# A fitted model's guesses for materials that may not exist (not calculations)

## ML PbI$_2$ on a NiTe$_2$ electrode
ML-r2SCAN+rVV10 with HSE06 band edges results
remark: this method failed a lab check
Schottky barrier height for electrons: 0.4 eV

## Rb$_3$In$_6$Cu$_3$Sb$_6$As$_2$ (P$\bar{3}$m1), (11$\bar{2}$1)-oriented surface
ML-r2SCAN+rVV10 results
E$_{vac}$ − E$_F$: 3.9 eV

## 41.8Ta$_2$O$_5$·58.2GeO$_2$ glass
ML-r2SCAN+rVV10 results
remark: a learned potential made the glass
per-atom formation energy: -2.5 eV/atom

## Zn$_5$Co$_6$Ag$_2$Au (C2/m)
ML-r2SCAN results
predicted band-gap energy: 0.0 eV

## amorphous Ti0.9Al0.1O0.43N1.01 on GaN
ML-r2SCAN with hybrid band edges results
remark: a learned potential made the glass; this method failed a lab check
CBO (Ti$_{0.9}$Al$_{0.1}$O$_{0.43}$N$_{1.01}$ relative to GaN): 0.0 eV

## Rb2SrCu3F12 (C2/m)
ML-r2SCAN results
ħω_p: 1.3 eV

## La3Au2 (C2/m), (20-1) surface
ML-r2SCAN results
E$_{vac}$ − E$_F$: 2.8 eV

## RaO (Fm$\bar{3}$m), (210)-oriented surface, from the bulk band edges
ML-HSE06 results
IP: 3.5 eV